ML-r²SCAN gives melt-quenched amorphous Si-Al-O-N (cation ratio Si:Al = 69:31, N/(N+O) = 0.54) (remark: a learned potential made the glass) an ε_s of 8. ML-r²SCAN gives CaCuTeS (space group P3m1) a shear modulus G of 10 GPa. ML-HSE06 gives tetragonal AsAu₂K (space group I-42d) an ion-clamped dielectric constant of 11. ML-r2SCAN+U gives monoclinic O₃₂Sr₃V₁₂Zn (space group Cm) a m_h of 12 m_0. ML-r2SCAN and HSE06 predicts that Sr2TmRuO6 (space group Fm-3m) has a low-frequency dielectric constant of 27. ML-r²SCAN predicts that LuBi7V24O72 (space group C2) has a m_h of 10 m_0. ML-r²SCAN predicts that cubic As₂FeMg(110) surface (space group Fm-3m) has a work function of 4.3 eV. ML-r2SCAN+rVV10 gives the PtTe₂/monolayer PbI₂ junction an energy per unit area to separate the interface into unrelaxed slabs of 0.2 J/m². ML-r²SCAN gives hexagonal ErInPd (space group P-62m) an intrinsic resistivity at 300 K of 48 uOhm cm. ML-HSE06 predicts that monoclinic BaCl₅RbZn (space group C2/c) has an estimated bandgap energy of 6.0 eV. ML-HSE06 gives substitutional Sn on the Sb site in orthorhombic Mg₂N₃Sb (space group Cmc2₁) (remark: further charges may be stable) a (0/1−) charge transition level above the VBM of 0.9 eV. ML-r²SCAN predicts that tetragonal BaO₄Sb₂ (space group P4₂/mbc) (temperature: 300) has an isotopically pure average lattice thermal conductivity at room temperature (r2SCAN, BTE) of 1.7 W/m-K.